C11H9Cl2Ni3O in P-1 was studied in ML-r2SCAN+rVV10, where its hole mass equals 10.0 m_e.
RbCeSnSe4S in P-1 was studied in ML-r2SCAN+rVV10, where its hole mass equals 14.8 m_e.
Li2BeGeS4 in I-4 was studied in ML-r2SCAN+rVV10, where its hole mass equals 0.93 m_e.
Within ML-r2SCAN+rVV10, NbTeCl3OF4 in Cm is found to have a hole mass of 5.2 m_e.
Within ML-r2SCAN, Ta2Te4O13 in P-1 is found to have a hole mass of 3.7 m_e.
Within ML-r2SCAN, NaBiMoO4(SO4) in I-4 is found to have a hole mass of 1.75 m_e.
Sn5Ge5H6Br2 in C2 was studied in ML-r2SCAN+rVV10, where its hole mass equals 0.60 m_e.
Within ML-r2SCAN+rVV10, C3H5AgNTe2 in P21/c is found to have a hole mass of 1.04 m_e.
manganese tetrafluoride in I41md was studied in ML-r2SCAN+U, where its hole mass equals 10.9 m_e.
Within ML-r2SCAN, Ca2B5O9Cl in P-4m2 is found to have a hole mass of 4.8 m_e.
La3FeH14C16S2Br5 in R-3m was studied in ML-r2SCAN+rVV10, where its hole mass equals 8.1 m_e.
Within ML-r2SCAN+U, Fe2MoWO9 in P1 is found to have a hole mass of 9.3 m_e.
TiZn2O4 in P21 was studied in ML-r2SCAN+U, where its hole mass equals 3.4 m_e.
Sr2Ni3O8 in C2/m was studied in ML-r2SCAN+U, where its hole mass equals 3.8 m_e.
TlHgAs3Se6 in P1 was studied in ML-r2SCAN, where its hole mass equals 1.30 m_e.
Within ML-r2SCAN+rVV10, Sb10H12Br10Se8 in P-1 is found to have a hole mass of 2.03 m_e.